Surrogate-model predictions

With ML-HSE06, we obtain for the nearest-neighbour pair of the Sc_Ti substitutional defect and the C-on-O substitution in anatase TiO2 an energy lowering upon pairing, C_O(+2) + Sc_Ti(-1) → C_O–Sc_Ti(+1) of 0.28 eV.
Calculations on a Sb atom occupying a Si site paired with an extra, interstitial N atom in zinc-blende SiGe (an ordered alloy) with ML-predicted HSE06 yield a binding energy of the neutral pair of 1.06 eV.
With ML-predicted HSE06, we obtain for Y on Al's site next to interstitial vanadium (V, which isn't a vacancy) in wurtzite AlN in P63mc a binding energy of the complex (Y_Al[0] + vanadium_i[+] -> (Y_Al–vanadium_i)[+], positive means attraction) of 0.43 eV.
With estimated HSE06, we obtain for Te on the Se sublattice paired with substitutional As on the Se site at nearest-neighbour distance in zinc-blende ZnSe in F-43m a binding energy (positive if they attract) (As_Se(0) + Te_Se(0) → As_Se–Te_Se(0)) of 0.22 eV.
Calculations on the N_O-Te_O complex in hexagonal La2O3 with ML-estimated HSE06 yield a charge-conserving binding energy for N_O(-1) + Te_O(0) → N_O–Te_O(-1) of 0.32 eV.
With ML-estimated HSE06, we obtain for Na on Y's site next to interstitial Na in C-type Y2O3 a binding energy (positive if they attract) (Na_Y(-1) + Na_i(+1) → Na_Y–Na_i(0)) of 0.69 eV.
With estimated HSE06, we obtain for the Sr_Al-Y_Al complex in θ-Al2O3 a binding energy associated with Sr_Al(-1) + Y_Al(0) → Sr_Al–Y_Al(-1) of 0.09 eV.
Calculations on Mg substituting for Zn next to a Re atom occupying a Zn site in wurtzite ZnO with ML-estimated HSE06 yield a binding energy with the Fermi level at mid-gap of 0.02 eV.
With estimated HSE06, we obtain for the Zr_B substitutional defect and the Sr-on-B substitution side by side in zinc-blende BAs an energy gain upon Sr_B(+1) + Zr_B(+1) → Sr_B–Zr_B(+2) of 0.15 eV.
Calculations on the I_N-Mn_Ga complex in wurtzite GaN in P63mc with ML-estimated HSE06 yield a binding energy (positive if they attract) (between neutral defects) of 2.69 eV.
Calculations on the Ge_C-O_C pair in 4H-SiC with ML-estimated HSE06 yield a defect-pair binding energy for Ge_C(0) + O_C(0) → Ge_C–O_C(0) of 0.92 eV.
With ML-estimated HSE06, we obtain for the nearest-neighbour configuration of the As_Zr substitutional defect and the Cd_Hf substitutional defect in HfZrO4 in Pc (an ordered alloy) a binding energy of the pair in charge state -3 of 0.08 eV.
Calculations on Y on the Hf site beside W replacing a Hf atom in HfO2 in Pca21 with surrogate HSE06 yield a charge-conserving binding energy for W_Hf(0) + Y_Hf(-1) → W_Hf–Y_Hf(-1) of 0.06 eV.
Calculations on Se on O's site next to Sr on Zr's site in baddeleyite (ZrO2) with surrogate HSE06 yield a fixed-charge binding energy for Se_O(+2) + Sr_Zr(0) → Se_O–Sr_Zr(+2) of 1.91 eV.
Calculations on a complex of the B vacancy and a F_i interstitial in h-BN in P63/mmc with estimated HSE06 yield a binding energy when E_F lies at mid-gap of 2.11 eV.
With ML-estimated HSE06, we obtain for the Re_Zr-Sn_Zr pair in zircon (ZrSiO4) a binding energy in the neutral charge state of 0 eV.
Calculations on the first-neighbour pair formed by Hf at a site normally held by Mg and N at a site normally held by O in MgO in Fm-3m with estimated HSE06 yield an association energy for Hf_Mg(+1) + N_O(-1) → Hf_Mg–N_O(0) of 1.11 eV.
Calculations on a complex of Al on the Hf site and F on the O site in HfSiO4 in I41/amd with ML-estimated HSE06 yield a binding energy with pair and constituents neutral of 6.43 eV.
Calculations on a complex of Be in place of one In atom and Mg on the In site in cubic In2O3 with surrogate HSE06 yield a stabilization energy of the pair in Be_In(+1) + Mg_In(-1) → Be_In–Mg_In(0) of 0.84 eV.
Calculations on the O-on-Si substitution immediately neighbouring Se substituting for O in Si2N2O in Cmc21 with surrogate HSE06 yield an energy released by the reaction O_Si(+1) + Se_O(0) → O_Si–Se_O(+1) of 2.47 eV.
With surrogate DFT-HSE06, we obtain for As on Si's site next to interstitial vanadium (V, which isn't a vacancy) in diamond cubic Si in Fd-3m a binding energy of the complex (n-type limit, EF = Ec, isolated defects minus complex) of 0.49 eV.
Calculations on B at a site normally held by C with a single Mn interstitial as its nearest neighbour in diamond with estimated HSE06 yield an energy released by the reaction B_C(-1) + Mn_i(+1) → B_C–Mn_i(0) of 1.59 eV.
With ML-estimated HSE06, we obtain for the In_Ge-W_Ge complex in tetragonal GeO2 a complex binding energy with E_F at mid-gap of 1.01 eV.
With surrogate HSE06, we obtain for copper on the strontium site next to a Ni_i interstitial in tetragonal SrTiO3 an energy gain upon Cu_Sr(-1) + Ni_i(+2) → Cu_Sr–Ni_i(+1) of 0.88 eV.